Approximate values: calculated results with some random noise added.

This section concerns a vacancy–H defect pair (Va_{Ge}–H_{i}) in α-quartz GeO2 (P3_121, no. 152) (remark: v_Ge–H_i can rearrange into a lower defect), whose metastable transition level ε(-/2-) measured from the VBM in approximate r²SCAN is 3.04 eV.
The approximate r2SCAN+rVV10 with HSE06 band edges value of the band offset VBM(ZnS) − VBM(BaAu2O4) for the cubic ZnS(110)/tetragonal BaAu2O4(112) interface is about 0.65 eV.
Modelling Sb on Si's site next to interstitial Cl in diamond cubic Si (Fd-3m) with approximate HSE, one finds that the metastable donor ionization energy (+/0) is about 0.71 eV.
If approximate HSE is used for a C–Mg defect pair (CAs–MgGa) in zincblende GaAs, the resulting binding energy of the complex for neutral pair from neutral constituents (isolated defects minus complex) is about -0.16 eV.
Q: What is the approximate PBE0 binding energy of the complex for (Ge_{Ga}–O_{i})^{2+} from Ge_{Ga}^{+} + O_{i}^{+} (isolated defects minus complex) for Ge on Ga's site next to interstitial O in beta-Ga2O3 (C2/m)? A: -0.61 eV.
Evaluating the band offset VBM(In0.375Al0.0625Ga0.5625P) − VBM(GaAs) for the In0.375Al0.0625Ga0.5625P/GaAs interface on a (001) GaAs substrate with approximate HSE06+SOC gives -0.44 eV.
Going by approximate HSE06 (VASP, unrelaxed), the segregation energy relative to the bulk for In substituting for Si in atomic plane 3 of the interface between amorphous Ti0.62(Si,Ge)0.38 and Si0.5Ge0.5 (site 1, coordinated by 2 Ge and 2 Si, sample 1) should be about -0.3 eV.
With approximate r2SCAN+rVV10 (Ansatz, mesh ang: 32), the grain boundary segregation energy per defect for a Σ = 11 (113) grain boundary in cobalt modeled in a 2-fold cell with an interstitial nitrogen impurity at site 1 is about -0.72 eV.
Evaluating the impurity transfer energy from bulk In0.5Ga0.5P to bulk In0.5Al0.5P for the In0.5Al0.5P/In0.5Ga0.5P(001) heterostructure with an interfacial P atom replaced by S (impurity sheet density 1.55×10¹⁴ cm⁻²) with approximate HSE gives about -0.03 eV.
In this work, the metastable transition level ε(2+/+) measured from the VBM for P on Ge's site next to a vacancy of O in alpha-quartz GeO2 (P3121) at the approximate r²SCAN level is about 0.72 eV.
We consider an interstitial lithium impurity at the film-substrate interface of Si0.75Ge0.25 on Si(001) (impurity sheet density 1.69×10¹⁴ cm⁻²) (remark: the alloy is an ordered stand-in), for which the approximate r²SCAN relative energy of an interstitial in bulk silicon (main interface site as zero) is about 0.08 eV.
For reference, the approximate r²SCAN energy barrier for migration along [0 1 0] for interstitial Au diffusion in ordered crystalline ZnGaInO4 (singly positive) (remark: r2SCAN's barrier changed by +0.31 eV from the smaller supercell to the larger, so it may not be converged in the cell's size) is 1.22 eV.
The band offset CBM(In0.6875Al0.3125Sb) − CBM(InAs0.1875Sb0.8125) that approximate HSE06+SOC assigns to InAs0.1875Sb0.8125/In0.6875Al0.3125Sb on In0.6875Al0.3125Sb(001) (remark: a layer has next to no gap) is about 0.4 eV.
Within the approximate HSE approximation, the binding energy of the complex for Fermi energy at mid-gap (isolated defects minus complex) for a N–Si defect pair (NO–SiGe) in rutile GeO2 takes the value about 0.26 eV.
Question: For the Al0.125Ga0.875As0.5625Sb0.4375/GaSb0.4375As0.5625 interface on a (001) InP substrate, what is the band offset VBM(Al0.125Ga0.875As0.5625Sb0.4375) − VBM(GaAs0.5625Sb0.4375) in approximate HSE06+SOC? Answer: -0.26 eV.
